Surrogate-model predictions (not simulated directly):

Calculations on amorphous Al51Zr34La15 oxide with ML-r²SCAN (remark: a learned potential made the glass) yield an ε(0) of 16.
With ML-r²SCAN, we obtain for Al₀.₈₇B₀.₁₃O₀.₅₂₉N₀.₆₄₇ glass (remark: a learned potential made the glass) an ε(0) of 9.
With ML-r²SCAN, we obtain for 48.8B₂O₃–45TiO₂–6.2Y₂O₃ glass (mol%) (remark: a learned potential made the glass) an ε(0) of 10.
Calculations on Ca₅₉In₈Se₃₃ glass with ML-r²SCAN (remark: a learned potential made the glass) yield an ε(0) of 15.
With ML-r²SCAN, we obtain for 98SiO₂–2La₂O₃ glass (mol%) (remark: a learned potential made the glass) an ε(0) of 4.3.
Calculations on amorphous Si49Ge28B23 oxide with ML-r²SCAN (remark: a learned potential made the glass) yield an ε(0) of 4.2.
With ML-r²SCAN, we obtain for Al₃₅Te₆₅ glass (remark: a learned potential made the glass) an ε(0) of 13.
With ML-r²SCAN, we obtain for Ge₆₁In₁₂S₂₇ glass (remark: a learned potential made the glass) an ε(0) of 25.
With ML-r²SCAN, we obtain for amorphous Hf57La32Y11 oxide (remark: a learned potential made the glass) an ε(0) of 21.
Calculations on 56.5ZrO₂–17.6Ta₂O₅–25.9TiO₂ glass (mol%) with ML-r²SCAN (remark: a learned potential made the glass) yield an ε(0) of 23.
With ML-r²SCAN, we obtain for amorphous Si60Hf25Sc15 oxynitride with 33% N (remark: a learned potential made the glass) an ε(0) of 11.
With ML-r²SCAN, we obtain for As₁₃Se₆₁Te₁₇Ge₉ glass (remark: a learned potential made the glass) an ε(0) of 13.
With ML-r²SCAN, we obtain for amorphous Sb82Bi18 oxide (remark: a learned potential made the glass) an ε(0) of 18.
Calculations on 47.1ZnO–15.7Ga₂O₃–15In₂O₃–22.2ZrO₂ glass (mol%) with ML-r²SCAN (remark: a learned potential made the glass) yield an ε(0) of 15.
Calculations on 29La₂O₃–45.2TiO₂–25.8HfO₂ glass (mol%) with ML-r²SCAN (remark: a learned potential made the glass) yield an ε(0) of 23.
Calculations on 65SnO₂–35GeO₂ glass (mol%) with ML-r²SCAN (remark: a learned potential made the glass) yield an ε(0) of 12.